Rb2MoSe3 [No. 143] / ML-r²SCAN+rVV10 / hole mass: 4.1 m_e
Cs2HgTeBr6 [No. 139] / ML-r²SCAN+rVV10 / hole mass: 0.38 m_e
Nd28C2O41 [No. 147] / ML-r2SCAN meta-GGA / hole mass: 17.4 m_e
C12H8F3N3O [No. 2] / ML-r²SCAN+rVV10 / hole mass: 8.4 m_e
C14H26N4 [P-1] / ML-r²SCAN+rVV10 / hole mass: 5.9 m_e
Sr3CrPu2O9 [P-1] / ML-r2SCAN meta-GGA / hole mass: 7.0 m_e
BaSb2Te5 [No. 15] / ML-r²SCAN+rVV10 / hole mass: 0.58 m_e
C6H8CuN10O2 [No. 14] / ML-r²SCAN+rVV10 / hole mass: 12.0 m_e
strontium dinitrate [No. 43] / ML-r2SCAN meta-GGA / hole mass: 15.3 m_e
ordered SiSe1.5S0.5 [No. 4] / ML-r²SCAN+rVV10 / hole mass: 1.95 m_e
FeV3(CrO4)6 [No. 146] / ML-r²SCAN+U / hole mass: 11.3 m_e
NaLi5Zn3S6 [No. 157] / ML-r2SCAN meta-GGA / hole mass: 1.17 m_e